# Predictions of a model fitted to DFT for real and hypothetical materials

B6H13P (I4mm, no. 107) by ML-r²SCAN and r²SCAN+rVV10 → static dielectric constant ε0 3.6